Estimates, from a fitted model

# ML-estimated elastic modulus [gigapascals]; ML-estimated formation enthalpy [eV/at.]
Y0.2Zr0.8O1.926: 222 -3.81
Fe2Ge: 140 -0.08
SrTi2ZnO6: 217 -3.06
Zr0.7Nb0.3C: 447 -0.99
SiH2: 17.4 0.06
Ti0.66Ta0.33V0.01C0.4Si0.6: 290 -0.74
Ti0.57V0.43C: 475 -0.79
CaHf4TiN4: 293 -1.62